Neural-network predictions for possibly hypothetical materials.

Compound & Symmetry & System & Method & Remark & Result \\
\hline
CdHg2SeS2 & P2/m & - & ML-r2SCAN & - & electronic permittivity by r2SCAN 8.3 \\
WCa$_2$SrO$_6$ & P-1, #2 & - & ML-HSE06 & - & predicted band gap 4.63 eV \\
ZrO$_2$-TiO$_2$-Al$_2$O$_3$ glass (molar ratio 85.4:10.4:4.2) & - & - & ML-r²SCAN+rVV10 & a learned potential made the glass & density 5.23 g/cm³ \\
HfCaCl$_6$ & P-31c, #163 & (10-12) facet & ML-r²SCAN+rVV10 & - & ionization potential 8.09 eV \\